Estimates for ideal, clean interfaces

Within surrogate r2SCAN+rVV10, Pt2Ge(10-10) (P-62m) grown on Zr2Se(110) (Pnnm) is found to have a work of separation of 3.93 J/m².

Ru5Si3(010) (Pbam) grown on TiN(100) (Fm-3m) was studied in surrogate r2SCAN+rVV10, where its work of separation equals 2.26 J/m².

Within surrogate r2SCAN+rVV10, NdPt2(111) (Fd-3m) grown on Li(111) (Im-3m) is found to have a work of separation of 2.35 J/m².

Within surrogate r2SCAN+rVV10, Ni2B(110) (I4/mcm) grown on BeSe(110) (F-43m) (remark: this method failed a lab check: work of separation) is found to have a work of separation of 1.67 J/m².